Learned estimates of DFT results for real and hypothetical materials:

ML-r²SCAN+rVV10 run on Cd3CaS4 [Pmn2_1] finished: modulus of rigidity (G) = 11.0 GPa
ML-r²SCAN run on largely disordered Zn3Ir/Al2O3 stack (remark: a learned potential made the glass) finished: rigid work of separation = 1.42 J m⁻²
ML-r²SCAN run on BiBa4SbO8 [Cmmm], T = 300 K finished: κ_lat without phonon-isotope scattering = 1.82 W/m·K
ML-r²SCAN run on HgPb2CaF8 [Pmmm] finished: ΔE_f = -2.75 eV/atom
ML-r²SCAN+rVV10 with HSE06 band edges run on GaTe [R3m], Te vacancy (VTe), at the allowed chemical potentials that minimize its formation energy (remark: further charges may be stable) finished: formation energy for E_F in the middle of the band gap = 1.68 eV
ML-r²SCAN+rVV10 run on bilayer of Bi2Te2S (remark: this method failed a lab check) finished: separation work = 0.289 J m⁻²
ML-r²SCAN run on AgNa2P [Cmcm] finished: modulus of rigidity (G) = 20.2 GPa
ML-r²SCAN+rVV10 run on LiRaAs [P2/c] finished: predicted VBM–CBM gap = 1.07 eV